Machine-learning estimates, not calculations

Sr₂ZnN₂(001) on AuI(001)
functional: surrogate r2SCAN+rVV10
work of separation: 0.4 J/m^2

Nb(110) on ReO3(110) (rhenium trioxide structure)
functional: surrogate r2SCAN+rVV10
remark: this method has passed no lab check, and failed one on pairs that react
work of separation: 3.38 J/m^2

Pt₃Ge(101) on ZnPtF₆(011̄2)
functional: surrogate r2SCAN+rVV10
remark: this method failed a lab check: work of separation
work of separation: 0.78 J/m^2

YP(100) on ScPt₃(111)
functional: surrogate r2SCAN+rVV10
work of separation: 2.29 J/m^2

Ti₃AlC₂(0001) on CsICl₂(011̄2)
functional: surrogate r2SCAN+rVV10
remark: this method failed a lab check: work of separation
work of separation: 3.14 J/m^2

W₂B(211) on LaSF(001)
functional: surrogate r2SCAN+rVV10
remark: this method failed a lab check: work of separation
work of separation: 1.85 J/m^2

ZrMo₂(100) on Rh₂O₃(100)
functional: surrogate r2SCAN+rVV10
remark: this method failed a lab check: work of separation
work of separation: 4.99 J/m^2

Pm-3m LaPd3(110) on Pmn21 WTe2(001)
functional: surrogate r2SCAN+rVV10
work of separation: 1.34 J/m^2

Co₂AlSi₂(0001) on Ni₃Si(110)
functional: surrogate r2SCAN+rVV10
work of separation: 4.78 J/m^2

Tm₂O₂S(011̄1) on KLaO₂(101̄4)
functional: surrogate r2SCAN+rVV10
work of separation: 0.95 J/m^2

Ir(110) on FeRh(110)
functional: surrogate r2SCAN+rVV10
work of separation: 5.23 J/m^2

Co₂MnGa(110) on ScPt₃(111)
functional: surrogate r2SCAN+rVV10
work of separation: 4.01 J/m^2

Y₃Ge₄(001) on orthorhombic CsPbBr₃(010)
functional: surrogate r2SCAN+rVV10
remark: this method failed a lab check: work of separation
work of separation: 1.11 J/m^2

interface between La(111) and rock salt-structured CaO(001)
functional: surrogate r2SCAN+rVV10
remark: this method failed a lab check: a work of adhesion's change between two substrates
work of separation: 0.84 J/m^2

P63/mmc Ti3AlC2(0001) on P213 CoSi(111)
functional: surrogate r2SCAN+rVV10
work of separation: 4.81 J/m^2

F-43m AlAs(100) on Fm-3m PbS(100)
functional: surrogate r2SCAN+rVV10
work of separation: 1.06 J/m^2

Fm-3m PbSe(100) on P-3m1 MgI2(0001)
functional: surrogate r2SCAN+rVV10
work of separation: 0.23 J/m^2

MgO(100) on BiSe₂(100)
functional: surrogate r2SCAN+rVV10
work of separation: 0.42 J/m^2

Ni₃Si(110) on Ag(100)
functional: surrogate r2SCAN+rVV10
work of separation: 2.79 J/m^2

interface between TiN(001) and TiO₂(001) (brookite type)
functional: surrogate r2SCAN+rVV10
remark: this method failed a lab check: a work of adhesion's change between two substrates
work of separation: 1.41 J/m^2

Mo₅Si₃(100) on Cr₂AlC(0001)
functional: surrogate r2SCAN+rVV10
work of separation: 5.05 J/m^2

AlPO₄(101̄0) on CsS(101)
functional: surrogate r2SCAN+rVV10
work of separation: 0.46 J/m^2